Properties predicted by machine learning for real and hypothetical materials (not simulated directly).

compound, space group, theory, "ωp,max [eV]"
Rh2Ag3, C2/c, ML-r²SCAN, 4.35
Al2VLa, Pmmn, ML-r²SCAN, 2.53
IrY, Cmcm, ML-r²SCAN, 2.40
Hf2Ga2Ag7Mg, Cmmm, ML-r²SCAN, 5.14
In3AgCu2La2Sc, Amm2, ML-r²SCAN, 3.72
Ir2MnNb, P4/mmm, ML-r²SCAN, 4.92
PtRhFeNb, Pmmm, ML-r²SCAN, 4.62
ZnLa2, P4/mmm, ML-r²SCAN, 4.26
Ca3Co3Sb4As2Rh3, P4/mmm, ML-r²SCAN, 3.66
Rh2Mg3La4, P2/m, ML-r²SCAN, 3.02
Ru2La3Si4, C2/m, ML-r²SCAN, 3.09
Ni6AgSb, P-6m2, ML-r²SCAN, 3.42
Rh3Nd2CaO8, R3m, ML-r²SCAN, 0.96
GaPt6Ta, P4/mmm, ML-r²SCAN, 2.10
ZnAgNi, P4/nmm, ML-r²SCAN, 6.66
Zr2AlSc8, C2/m, ML-r²SCAN, 1.88
SrNpGa4Ge2Ir5, Amm2, ML-r²SCAN, 2.81
NiSc2Ca, Pmc2_1, ML-r²SCAN, 2.02
YbCuZr2O6, P-1, ML-r²SCAN, 0.59
AuPd2AlNb2, I4mm, ML-r²SCAN, 5.15
FeRu2, I4/mmm, ML-r²SCAN, 4.89
Ti2MnCoSb2, Cm, ML-r²SCAN, 1.48
Au3Ag21Zn16ZrMg28, P4/mmm, ML-r²SCAN, 6.06
Zn5CuPt2, I4/mmm, ML-r²SCAN, 7.86